Output of a DFT surrogate for possibly hypothetical materials (not calculations).

We ran ML-r²SCAN on a pair of In_Sn and Sn_In antisite defects in InSn4S5 (I4/m) (charge: 0) and found that its site-exchange energy for two neighboring atoms is -0.10 eV.
When V and Mo on each other's sites in BaV2MoO8 (C2/m) (charge: 0) is calculated with ML-r2SCAN+U, the site-exchange energy for two neighboring atoms is 0.51 eV.
We ran ML-r²SCAN on Al and Te on each other's sites in Al2TeO6 (P42/mnm) (charge: 0) and found that its site-exchange energy for two neighboring atoms is 2.60 eV.
When a pair of P_S and S_P antisite defects in P2S3 (P-1) (charge: 0) is calculated with ML-r2SCAN+rVV10, the site-exchange energy for two neighboring atoms is 2.48 eV.